Estimated by a model fitted to DFT

With ML-predicted HSE06 hybrid DFT, we obtain for S on As's site next to Si on As's site in cubic BAs (F-43m) a binding energy (positive if they attract) (S_As(+1) + Si_As(-1) → S_As–Si_As(0)) of 0.47 eV. With surrogate HSE06 hybrid DFT, we obtain for a complex of an aluminum-on-nitrogen antisite and phosphorus at the aluminum position in aluminum nitride a binding energy (positive if they attract) (Al_N(0) + P_Al(+2) → Al_N–P_Al(+2)) of 2.09 eV. With surrogate HSE06 hybrid DFT, we obtain for a complex of zirconium at the indium position and vanadium in an interstitial position in c-indium sesquioxide a binding energy (positive if they attract) (between neutral defects) of -0.32 eV. Calculations on a complex of sulfur at the oxygen position and copper in an interstitial position in alpha-aluminium oxide (R-3c, no. 167) with ML-predicted HSE06 hybrid DFT yield a binding energy (positive if they attract) (Fermi level at the valence band's top) of -2.45 eV. With estimated HSE06 hybrid DFT, we obtain for a complex of a phosphorus substitutional and hydrogen in an interstitial position in silicon a binding energy (positive if they attract) (Fermi level at the valence band's top) of -0.48 eV. With ML-estimated HSE06 hybrid DFT, we obtain for In on Mg's site next to interstitial Fe in MgO (Fm-3m) a binding energy (positive if they attract) (between neutral defects) of 0.38 eV. Calculations on N on O's site next to Sr on Si's site in alpha-quartz SiO2 (P3221) with surrogate HSE06 hybrid DFT yield a binding energy (positive if they attract) (N_O(0) + Sr_Si(-2) → N_O–Sr_Si(-2)) of 0.18 eV. With ML-HSE06 hybrid DFT, we obtain for Bi on C's site next to S on C's site in 4H-SiC (P63mc) a binding energy (positive if they attract) (Bi_C(-1) + S_C(0) → Bi_C–S_C(-1)) of 0.38 eV. Calculations on a complex of sodium at the gallium position and scandium at the gallium position in gallium(III) nitride with ML-HSE06 hybrid DFT yield a binding energy (positive if they attract) (Na_Ga(-2) + Sc_Ga(0) → Na_Ga–Sc_Ga(-2)) of 0.02 eV. Calculations on a complex of bromine at the nitrogen position and oxygen at the nitrogen position in h-boron nitride (P63/mmc, no. 194) with ML-estimated HSE06 hybrid DFT yield a binding energy (positive if they attract) (Br_N(0) + O_N(0) → Br_N–O_N(0)) of 0.68 eV. With ML-predicted HSE06 hybrid DFT, we obtain for a complex of tin at the silicon position and beryllium in an interstitial position in beta-silicon nitride a binding energy (positive if they attract) (Sn_Si(0) + Be_i(+2) → Sn_Si–Be_i(+2)) of 0.2 eV. With ML-predicted HSE06 hybrid DFT, we obtain for a complex of magnesium at the germanium position and sodium in an interstitial position in rutile germanium oxide (P42/mnm, no. 136) a binding energy (positive if they attract) (Fermi level at mid-gap) of 1.15 eV. Calculations on a complex of beryllium at the hafnium position and a vacancy on the oxygen sublattice in ordered Hf0.5Zr0.5O2 (Pc, no. 7) (chemically ordered alloy) with ML-estimated HSE06 hybrid DFT yield a binding energy (positive if they attract) (Fermi level at the host's own trapped hole's level) of 1.26 eV. Calculations on a complex of beryllium at the zinc position and yttrium at the indium position in IGZO (P2/m, no. 10) (chemically ordered alloy) with ML-estimated HSE06 hybrid DFT yield a binding energy (positive if they attract) (Fermi level at the valence band's top) of 0.1 eV. Calculations on a complex of indium at the hafnium position and tantalum at the hafnium position in ferroelectric orthorhombic hafnium dioxide with estimated HSE06 hybrid DFT yield a binding energy (positive if they attract) (between neutral defects) of 4.3 eV. Calculations on Ge on Sn's site next to interstitial F in α-SnO (P4/nmm) with ML-estimated HSE06 hybrid DFT yield a binding energy (positive if they attract) (Ge_Sn(0) + F_i(-1) → Ge_Sn–F_i(-1)) of 0.06 eV. With surrogate HSE06 hybrid DFT, we obtain for a complex of a nitrogen substitutional and manganese in an interstitial position in diamond (carbon) a binding energy (positive if they attract) (N_C(0) + Mn_i(+1) → N_C–Mn_i(+1)) of 2.96 eV. Calculations on a complex of gallium at the zinc position and manganese in an interstitial position in zinc(II) oxide with ML-HSE06 hybrid DFT yield a binding energy (positive if they attract) (Ga_Zn(+1) + Mn_i(0) + e⁻ → Ga_Zn–Mn_i(0)) of 0.09 eV. Calculations on a complex of nitrogen at the sulfur position and titanium at the tungsten position in 2H-tungsten disulphide with ML-estimated HSE06 hybrid DFT yield a binding energy (positive if they attract) (N_S(0) + Ti_W(0) → N_S–Ti_W(0)) of 0.26 eV. Calculations on a complex of niobium at the gallium position and carbon in an interstitial position in gallium(III) arsenide with ML-predicted HSE06 hybrid DFT yield a binding energy (positive if they attract) (Nb_Ga(+1) + C_i(0) → Nb_Ga–C_i(+1)) of 0.76 eV. With ML-HSE06 hybrid DFT, we obtain for a complex of a gold substitutional and a titanium substitutional in germanium a binding energy (positive if they attract) (Au_Ge(0) + Ti_Ge(0) → Au_Ge–Ti_Ge(0)) of 0.45 eV. With ML-predicted HSE06 hybrid DFT, we obtain for a complex of germanium at the titanium position and zirconium at the titanium position in anatase titania (I41/amd, no. 141) a binding energy (positive if they attract) (between neutral defects) of -0.01 eV. With estimated HSE06 hybrid DFT, we obtain for a complex of a vacancy on the silicon sublattice and chromium in an interstitial position in zinc-blende Si0.5Ge0.5 (chemically ordered alloy) a binding energy (positive if they attract) (v_Si(-1) + Cr_i(+1) → v_Si–Cr_i(0)) of 2.04 eV. With ML-estimated HSE06 hybrid DFT, we obtain for Be on Zr's site next to Sn on Zr's site in monoclinic ZrO2 (P21/c) a binding energy (positive if they attract) (Be_Zr(-2) + Sn_Zr(-2) → Be_Zr–Sn_Zr(-4)) of -0.11 eV. With ML-estimated HSE06 hybrid DFT, we obtain for a complex of arsenic at the oxygen position and phosphorus at the tin position in rutile stannic oxide a binding energy (positive if they attract) (As_O(+1) + P_Sn(+1) → As_O–P_Sn(+2)) of 0.93 eV. Calculations on a complex of lithium in an interstitial position and manganese in an interstitial position in bixbyite scandium(III) oxide with ML-estimated HSE06 hybrid DFT yield a binding energy (positive if they attract) (between neutral defects) of 1.05 eV. With estimated HSE06 hybrid DFT, we obtain for a complex of calcium at the aluminum position and copper in an interstitial position in rhombohedral perovskite lanthanum aluminum oxide a binding energy (positive if they attract) (Ca_Al(-1) + Cu_i(-1) → Ca_Al–Cu_i(-2)) of 0.33 eV. Calculations on a complex of arsenic at the oxygen position and tellurium at the oxygen position in β-gallia with ML-HSE06 hybrid DFT yield a binding energy (positive if they attract) (between neutral defects) of 0.56 eV. Calculations on N on P's site next to interstitial C in zinc-blende GaP (F-43m) with ML-estimated HSE06 hybrid DFT yield a binding energy (positive if they attract) (N_P(0) + C_i(+2) → N_P–C_i(+2)) of 1.39 eV. Calculations on a complex of a vacancy on the gallium sublattice and nickel in an interstitial position in CuAu-I ordered In0.5Ga0.5As (chemically ordered alloy) with surrogate HSE06 hybrid DFT yield a binding energy (positive if they attract) (v_Ga(-1) + Ni_i(+1) → v_Ga–Ni_i(0)) of 1.72 eV.